Learned estimates of DFT results:

[ML-r²SCAN] orthorhombic Ni₉Nb₃Ti₄Sb₅ [Immm, orthorhombic]: unscreened plasma frequency = 1.7 eV
[ML-r²SCAN] tetragonal ZnIr₄Sc₃ [P4/mmm, tetragonal]: unscreened plasma frequency = 5.4 eV
[ML-r²SCAN] tetragonal Ru₂ZnBaGe₂ [P4mm, tetragonal]: unscreened plasma frequency = 2.2 eV
[ML-r²SCAN] tetragonal SnFe₂Mn₄Si [P-4m2, tetragonal]: unscreened plasma frequency = 2.6 eV
[ML-r²SCAN] hexagonal AlPtU [P-62m, hexagonal]: unscreened plasma frequency = 1.5 eV
[ML-r²SCAN] cubic SnIn₃ [Pm-3m, cubic]: unscreened plasma frequency = 9.4 eV
[ML-r²SCAN] rhombohedral Cu₂IrBa [R-3m, rhombohedral]: unscreened plasma frequency = 3.9 eV
[ML-r²SCAN] orthorhombic AlNiCu₂ [Pmmn, orthorhombic]: unscreened plasma frequency = 6.6 eV
[ML-r²SCAN] parkerite-type Bi₂Rh₃Se₂: unscreened plasma frequency = 2.7 eV
[ML-r²SCAN+U] orthorhombic RuNiZnO₄ [Imm2, orthorhombic]: unscreened plasma frequency = 1.0 eV
[ML-r²SCAN] cubic Zn₃Pd₄Ti [Im-3m, cubic]: unscreened plasma frequency = 4.2 eV
[ML-r²SCAN] rhombohedral HfSrAs₂ [R-3m, rhombohedral]: unscreened plasma frequency = 1.9 eV
[ML-r²SCAN] rhombohedral Fe₃S₄ [R3, rhombohedral]: unscreened plasma frequency = 0.8 eV
[ML-r²SCAN] orthorhombic AgRhZr₃ [Cmcm, orthorhombic]: unscreened plasma frequency = 3.3 eV
[ML-r²SCAN] tetragonal Nb₂Th₃As₇P [P-4, tetragonal]: unscreened plasma frequency = 3.2 eV
[ML-r²SCAN] tetragonal CrMo₄Zr₄ [I4/mmm, tetragonal]: unscreened plasma frequency = 3.9 eV
[ML-r²SCAN] orthorhombic NiGa₁₁Y [Amm2, orthorhombic]: unscreened plasma frequency = 5.4 eV
[ML-r²SCAN] tetragonal In₂Pt₉Ta [P4/mmm, tetragonal]: unscreened plasma frequency = 2.8 eV
[ML-r²SCAN] orthorhombic AgCa₂Ta₈ [Immm, orthorhombic]: unscreened plasma frequency = 3.2 eV
[ML-r²SCAN] tetragonal Zn₅Ag₂Ru [I4/mmm, tetragonal]: unscreened plasma frequency = 4.9 eV
[ML-r²SCAN] tetragonal AuCu₄Rh₃ [P4/mmm, tetragonal]: unscreened plasma frequency = 5.0 eV
[ML-r²SCAN] orthorhombic Sn₈RhLa₄ [Pmm2, orthorhombic]: unscreened plasma frequency = 3.1 eV
[ML-r²SCAN] hexagonal SnAu₅Y₅ [P-6m2, hexagonal]: unscreened plasma frequency = 2.8 eV
[ML-r²SCAN+rVV10] tetragonal Y₄As₃S [I4/mmm, tetragonal]: unscreened plasma frequency = 3.9 eV
[ML-r²SCAN] orthorhombic FeTi₈Si₂ [Immm, orthorhombic]: unscreened plasma frequency = 1.9 eV
[ML-r²SCAN] monoclinic TaPu₂Ca₃N₆ [C2/m, monoclinic]: unscreened plasma frequency = 0.9 eV
[ML-r²SCAN] orthorhombic Ga₂Al₄La₄LiSr₂ [Cmmm, orthorhombic]: unscreened plasma frequency = 2.0 eV
[ML-r²SCAN] Cu5Ag6Al [P2/m]: unscreened plasma frequency = 7.8 eV
[ML-r²SCAN] tetragonal AgPdSc₂C [P4/mmm, tetragonal]: unscreened plasma frequency = 4.4 eV
[ML-r²SCAN, from the Fermi surface] tetragonal Sn₅Zn₆ [I4/mmm, tetragonal]: direction-averaged plasma frequency = 7.8 eV
[ML-r²SCAN] TaTiCrHgRh [Pmmm]: unscreened plasma frequency = 3.0 eV
[ML-r²SCAN+rVV10] tetragonal Ba₈Ge₄Bi₈Sb [I4/mmm, tetragonal]: unscreened plasma frequency = 2.4 eV